Estimated by a model fitted to DFT

{"formula": "silicon", "case": "palladium substituting for silicon next to interstitial sodium", "xc": "estimated HSE06", "remark": "shallow levels aren't counted", "0/-1 level relative to the VBM [eV]": 0.94}
{"formula": "diamond (C)", "case": "Y on C's site next to interstitial O", "xc": "ML-predicted HSE06", "remark": "shallow levels aren't counted", "transition level above valence band (-1/-3) [eV]": 4.94}
{"formula": "wurtzite AlN", "case": "nearest-neighbor pair of scandium replacing an aluminum atom and calcium replacing an aluminum atom", "xc": "ML-HSE06", "remark": "shallow levels aren't counted", "ε(+1/0) − E_V [eV]": 0.51}
{"formula": "litharge-type SnO", "case": "nearest-neighbour pair of Nb on the Sn sublattice and the C_Sn substitutional defect", "xc": "surrogate HSE06", "remark": "shallow levels aren't counted", "ε(+3/+1) referenced to the valence band edge [eV]": 0.04}
{"formula": "monoclinic ZrO2", "case": "N in place of one O atom paired with P substituting for Zr", "xc": "ML-HSE06", "remark": "shallow levels aren't counted", "+6/+5 ionization level above the VBM [eV]": 0.72}
{"formula": "Si2N2O", "sg": "Cmc21", "case": "Hf substituting for Si next to Na occupying one Si site", "xc": "ML-predicted HSE06", "remark": "shallow levels aren't counted", "ε(-1/-2) − E_V [eV]": 2.79}
{"formula": "beta-Ga2O3", "case": "complex of Re substituting for Ga and an O_i interstitial", "xc": "surrogate HSE06", "remark": "shallow levels aren't counted", "energy of the +3/+2 transition above the valence band top [eV]": 0.97}
{"formula": "rock-salt MgO", "case": "As on O's site next to a vacancy of O", "xc": "surrogate HSE06", "remark": "shallow levels aren't counted", "transition level above valence band (0/-1) [eV]": 4.4}
{"formula": "HfO2", "sg": "Pca21", "case": "Ti_Hf-Mn_i pair", "xc": "surrogate HSE06", "remark": "shallow levels aren't counted", "position of the +1/0 level above the VBM [eV]": 3.53}
{"formula": "antiferrodistortive SrTiO3", "case": "In on Sr's site next to Y on Sr's site", "xc": "ML-predicted HSE06", "remark": "shallow levels aren't counted", "transition level above valence band (+2/+1) [eV]": 3.38}
{"formula": "Cu2O", "sg": "Pn-3m", "case": "Ag-on-Cu substitution directly beside a single Te atom replacing O", "xc": "ML-predicted HSE06", "remark": "shallow levels aren't counted", "+2/+1 thermodynamic level (from VBM) [eV]": 0.28}
{"formula": "β-Si3N4", "case": "complex of lithium substituting for silicon and phosphorus on the silicon site", "xc": "estimated HSE06", "remark": "shallow levels aren't counted", "ε(-1/-2) referenced to the valence band edge [eV]": 2}
{"formula": "alpha-Al2O3", "sg": "R-3c", "case": "one Ca atom in place of a host Al atom with P at a site normally held by O as its nearest neighbour", "xc": "estimated HSE06", "remark": "shallow levels aren't counted", "transition level above valence band (+2/0) [eV]": 2.73}
{"formula": "wurtzite GaN", "case": "1NN complex of a single C atom replacing Ga with Ca occupying one Ga site", "xc": "estimated HSE06", "remark": "shallow levels aren't counted", "position of the +1/0 level above the VBM [eV]": 0.83}
{"formula": "Hf0.5Zr0.5O2 in hafnia's polar orthorhombic form, with Hf and Zr in alternate (001) planes", "case": "nearest-neighbor pair of titanium at a zirconium site and tantalum on the hafnium site", "xc": "ML-HSE06", "remark": "shallow levels aren't counted", "transition level above valence band (+1/0) [eV]": 3.61}
{"formula": "zinc-blende GaAs", "case": "one Cl atom in place of a host As atom next to the Ga vacancy", "xc": "surrogate HSE06", "remark": "shallow levels aren't counted", "thermodynamic charge transition level (0/-1) from the valence band [eV]": 0.26}
{"formula": "bulk hexagonal BN", "case": "substitutional Zn on the B site paired with B at a site normally held by N at nearest-neighbour distance", "xc": "ML-predicted HSE06", "remark": "shallow levels aren't counted", "E(+3/+2) − E_VBM [eV]": 0.52}
{"formula": "alpha-quartz SiO2", "case": "sulfur substituting for oxygen next to interstitial iron", "xc": "surrogate HSE06", "remark": "shallow levels aren't counted", "ε(+1/0) referenced to the valence band edge [eV]": 4.27}
{"formula": "hexagonal La2O3", "sg": "P-3m1", "case": "Ta on La's site next to interstitial C", "xc": "ML-predicted HSE06", "remark": "shallow levels aren't counted", "+2/0 thermodynamic level (from VBM) [eV]": 3.23}
{"formula": "SiGe, ordered as zinc blende (the real alloy is random)", "case": "vacant Si site and Ni at an interstitial site side by side", "xc": "ML-predicted HSE06", "remark": "shallow levels aren't counted", "(-1/-2) level measured from the valence band maximum [eV]": 0.69}
{"formula": "rutile TiO2", "case": "Ge substituting for Ti beside a Fe_Ti substitution", "xc": "ML-estimated HSE06", "remark": "shallow levels aren't counted", "transition level for +2/+1 relative to the VBM [eV]": 0.27}
{"formula": "cubic BAs", "case": "nearest-neighbour configuration of substitutional Ti on the B site and a single Si atom replacing B", "xc": "surrogate HSE06", "remark": "shallow levels aren't counted", "E(+2/+1) − E_VBM [eV]": 0.64}
{"formula": "zinc-blende ZnSe", "sg": "F-43m", "case": "Re on Zn's site next to a vacancy of Zn", "xc": "surrogate HSE06", "remark": "shallow levels aren't counted", "transition level for +2/+1 relative to the VBM [eV]": 0.06}
{"formula": "rutile GeO2", "sg": "P42/mnm", "case": "Nb_Ge substitutional defect paired with a single Lu atom replacing Ge at nearest-neighbour distance", "xc": "estimated HSE06", "remark": "shallow levels aren't counted", "transition level above valence band (+1/0) [eV]": 0.3}